Estimates, from a fitted model

For each compound: ML-estimated highest Γ-point phonon frequency [cm⁻¹]; ML-estimated mean atomic volume [Å³]; ML-estimated T_m [kelvin]
As5 K2 O17 Pb1 V1, 995, 14.89, 1013
Sn6HI11, 380, 36.9, 496
Ba3 Be1 Ni3 O16 Y6, 848, 13.14, 2218
O9 Rb1 V3 Zn1, 1007, 15.93, 1128
TbYO3, 615, 14.36, 2466
Na2 P3, 480, 22.0, 878
K2EuSiTe3F3, 543, 26.2, 988
Ba3 Mg1 Nb2 S9, 448, 23.9, 1487
O10 Rb2 Sm2 Ti3, 835, 13.47, 1757
cesium aluminum hydride, 1809, 19.84, 519
NaAg3(IrS3)2, 365, 18.81, 1127
Fe1 S7 Sb4, 343, 22.6, 879
P4/nmm Ba0.9Ge0.1CuSeF, 307, 20.1, 1351
O7 Pb1 V2 (C2/m), 946, 13.98, 1041
Ca0.9Sr0.1MoO4, 886, 13.23, 1725
Ag1 Se2, 234, 22.7, 802